Estimated by a model fitted to DFT

Ti5Se4(100) grown on LaBi(100) by ML-estimated r2SCAN+rVV10 → work of interfacial separation 0.5 J/m^2
HoHg(110) grown on Y2O3(110) by ML-estimated r2SCAN+rVV10 (remark: this method failed a lab check: work of separation) → work of interfacial separation 2.1 J/m^2
Sn(110) grown on LaRh(111) by ML-estimated r2SCAN+rVV10 → work of interfacial separation 2.1 J/m^2
LaPd3(100) grown on hexagonal MoTe2(0001) by ML-estimated r2SCAN+rVV10 (remark: this method failed a lab check: work of separation) → work of interfacial separation 1.3 J/m^2
Al(111)/Ta-terminated tungsten carbide-structured TaN(10−11) stack by ML-estimated r2SCAN+rVV10 (remark: this method has passed no lab check, and failed one on pairs that react) → work of separation (WoS) 3.4 J/m^2
Li(110)/ZnF2(110) stack by ML-estimated r2SCAN+rVV10 (remark: this method failed a lab check: a work of adhesion's change between two substrates) → work of separation (WoS) 2.3 J/m^2
Pt(001)/TiC(110) stack by ML-estimated r2SCAN+rVV10 (remark: this method has passed no lab check, and failed one on pairs that react) → work of separation (WoS) 4.9 J/m^2
WB2(0001) grown on Li3N(10-10) by ML-estimated r2SCAN+rVV10 (remark: this method failed a lab check: work of separation) → work of interfacial separation 2.3 J/m^2
SnSe(010) [Cmcm] grown on HfGeO4(001) by ML-estimated r2SCAN+rVV10 → work of interfacial separation 0.3 J/m^2
LaZn(100) grown on Ir(110) by ML-estimated r2SCAN+rVV10 → work of interfacial separation 4.8 J/m^2
FePt(100) grown on cubic PbTiO3(110) by ML-estimated r2SCAN+rVV10 (remark: this method failed a lab check: work of separation) → work of interfacial separation 1.7 J/m^2
YbHg(100) grown on ZrH2(112) by ML-estimated r2SCAN+rVV10 → work of interfacial separation 1.9 J/m^2
Zr2N2S(0001) grown on AgCu2PS4(010) by ML-estimated r2SCAN+rVV10 → work of interfacial separation 1 J/m^2
Pm-3m BaNbO3(100) on I4/m Ga2Te5(121) by ML-estimated r2SCAN+rVV10 (remark: this method failed a lab check: work of separation) → work of interfacial separation 1.2 J/m^2
Pb(111)/WO2(111) stack by ML-estimated r2SCAN+rVV10 (remark: this method has passed no lab check, and failed one on pairs that react) → work of separation (WoS) 0.8 J/m^2
CoPt(001) grown on ZnGeP2(110) by ML-estimated r2SCAN+rVV10 (remark: this method failed a lab check: work of separation) → work of interfacial separation 3.4 J/m^2
ErSb(100) grown on hexagonal Co(10-11) by ML-estimated r2SCAN+rVV10 → work of interfacial separation 2.4 J/m^2
PaAs(100) grown on NaCl(110) by ML-estimated r2SCAN+rVV10 (remark: this method failed a lab check: work of separation) → work of interfacial separation 0.6 J/m^2
Pb(001)/N-terminated tungsten carbide-structured TaN(0001) stack by ML-estimated r2SCAN+rVV10 (remark: this method has passed no lab check, and failed one on pairs that react) → work of separation (WoS) 1.6 J/m^2
P-4m2 HgCdTe2(001) [zincblende (100)] on Fm-3m GeTe(100) by ML-estimated r2SCAN+rVV10 → work of interfacial separation 0.3 J/m^2
P-421c Pd4S(110) on P4/mmm FeNi(001) by ML-estimated r2SCAN+rVV10 → work of interfacial separation 3.8 J/m^2
InNbO4(110) grown on GdAlO3(001) by ML-estimated r2SCAN+rVV10 → work of interfacial separation 2.6 J/m^2
hexagonal MoTe2(0001) grown on MgGeAs2(001) by ML-estimated r2SCAN+rVV10 → work of interfacial separation 0.2 J/m^2
PdCoO2(0001) grown on Mg(10-10) by ML-estimated r2SCAN+rVV10 → work of interfacial separation 4.7 J/m^2
P63/mmc Re(0001) on I4/mmm TiAl3(001) by ML-estimated r2SCAN+rVV10 → work of interfacial separation 4.6 J/m^2
Ni3Si(111) grown on SnO2(101) by ML-estimated r2SCAN+rVV10 (remark: this method failed a lab check: work of separation) → work of interfacial separation 2.1 J/m^2
Ni2Si(100) grown on MgSiN2(010) by ML-estimated r2SCAN+rVV10 (remark: this method failed a lab check: work of separation) → work of interfacial separation 2.4 J/m^2
LaNi2(100) grown on Ti(10-11) by ML-estimated r2SCAN+rVV10 → work of interfacial separation 3.5 J/m^2
FeNi3(111) grown on hexagonal MoS2(0001) by ML-estimated r2SCAN+rVV10 (remark: this method failed a lab check: work of separation) → work of interfacial separation 1.5 J/m^2
Pm-3m FeRh(100) on P63/mmc Sr(0001) by ML-estimated r2SCAN+rVV10 → work of interfacial separation 2.5 J/m^2
NiS(02-21) grown on YB6(110) by ML-estimated r2SCAN+rVV10 → work of interfacial separation 1.9 J/m^2
Sr2Nb5O9(001) grown on TbZn(110) by ML-estimated r2SCAN+rVV10 → work of interfacial separation 2 J/m^2